Surrogate-model predictions

ML-HSE06 run on 2H-AlN, complex of substitutional Ag on the Al site and the Zr_Al substitutional defect at nearest-neighbour separation finished: fixed-charge binding energy for Ag_Al(-2) + Zr_Al(0) → Ag_Al–Zr_Al(-2) = 0.38 eV
ML-HSE06 run on wurtzite ZnO, Be on Zn's site next to Ga on Zn's site finished: E_B (neutral) = -0.01 eV
ML-HSE06 run on monoclinic ZrO2 (P21/c), P-on-Zr substitution and Al substituting for Zr on neighbouring sites finished: neutral complex dissociation energy = 4.18 eV
ML-HSE06 run on germanium, F at an interstitial site paired with the Te_Ge substitutional defect at nearest-neighbour distance finished: binding energy with the Fermi level at the valence band's top = 0.55 eV
estimated HSE06 run on HfZrO4 (Pc), W on Hf's site next to a vacancy of Hf, an ordered alloy finished: binding energy associated with W_Hf(+1) + v_Hf(-4) → W_Hf–v_Hf(-3) = 1.03 eV
ML-HSE06 run on C (Fd-3m), zinc on the carbon site paired with a vacant carbon site finished: binding energy associated with Zn_C(0) + v_C(0) → Zn_C–v_C(0) = 7.87 eV
ML-predicted HSE06 run on α-Al2O3, single Sc atom replacing Al and La at a site normally held by Al side by side finished: binding energy of the neutral pair = 0.22 eV
surrogate HSE06 run on B3 AlAs, Cl substituting for As in the first coordination shell of the Al monovacancy finished: neutral complex dissociation energy = 3.66 eV
ML-estimated HSE06 run on CuAu-I ordered InGaAs2 (P-4m2), substitutional P on the In site immediately neighbouring a single Cr interstitial, an ordered alloy finished: binding energy of the +1 complex = 0.81 eV
surrogate HSE06 run on quartz-type GeO2, Cl_i defect as a nearest neighbour of Mg at a site normally held by Ge finished: association energy for Mg_Ge(-1) + Cl_i(+1) → Mg_Ge–Cl_i(0) = 2.27 eV
ML-HSE06 run on monoclinic Ga2O3, interstitial Cl next to interstitial Mn finished: binding energy (attraction positive) for Cl_i(+1) + Mn_i(+2) → Cl_i–Mn_i(+3) = -0.43 eV
ML-HSE06 run on ZrSiO4 (I41/amd), W_Si substitution beside fluorine in place of one oxygen atom finished: E_B (neutral) = 1.34 eV
ML-predicted HSE06 run on rhombohedral LaAlO3 (R-3c), Ga_La-Si_Al complex finished: binding energy (positive if they attract) (Ga_La(+1) + Si_Al(+1) → Ga_La–Si_Al(+2)) = 0.04 eV
ML-predicted HSE06 run on α-SnO, 1NN complex of the Sn vacancy with substitutional Mn on the Sn site finished: neutral binding energy = 0.88 eV
estimated HSE06 run on tetragonal SrTiO3 (I4/mcm), nearest-neighbor pair of niobium on the titanium site and an As_Sr substitution finished: binding energy (positive if they attract) (Fermi level at the conduction band's bottom) = 0.23 eV
ML-estimated HSE06 run on bixbyite In2O3, As on O's site next to As on O's site finished: charge-neutral pair binding energy = 2.05 eV
estimated HSE06 run on baddeleyite-type HfO2, single La atom replacing Hf directly beside interstitial Fe finished: binding energy of the complex formed via La_Hf(-1) + Fe_i(+2) → La_Hf–Fe_i(+1) = 0.81 eV
ML-predicted HSE06 run on wurtzite GaN, complex of Ti on the Ga sublattice and one Ca atom in place of a host Ga atom at nearest-neighbour separation finished: neutral binding energy = 3.1 eV
ML-HSE06 run on zinc-blende GaP, Hf substituting for Ga paired with In substituting for Ga finished: pair binding energy (Hf_Ga(+1) + In_Ga(0) → Hf_Ga–In_Ga(+1)) = 0.03 eV
ML-HSE06 run on 2H-MoS2, Na on Mo's site next to a vacancy of S finished: equilibrium binding energy at mid-gap = 1.46 eV
ML-HSE06 run on zinc-blende ZnS (F-43m), single N interstitial and P at a site normally held by S side by side finished: pair binding energy for a Fermi level at the valence band's top = 1.38 eV
ML-predicted HSE06 run on MgO (Fm-3m), Lu-on-Mg substitution directly beside C occupying one Mg site finished: binding energy (positive if they attract) (C_Mg(-3) + Lu_Mg(0) + e⁻ → C_Mg–Lu_Mg(-4)) = 2.86 eV
estimated HSE06 run on zinc-blende GaSb (F-43m), P_Sb substitutional defect adjacent to the Ga_Sb substitutional defect finished: binding energy with pair and constituents neutral = 0.16 eV
ML-estimated HSE06 run on α-quartz SiO2, one Na atom in an interstitial position directly beside As at a site normally held by Si finished: reaction energy gain for As_Si(-1) + Na_i(+1) → As_Si–Na_i(0) = 1.65 eV